Properties predicted by machine learning for known or invented materials

ML-r2SCAN+rVV10 shifted to the HSE06 gap run on Al1 Sb1 Te2 Zn2 in Cc, monoclinic finished: n(0) = 2.9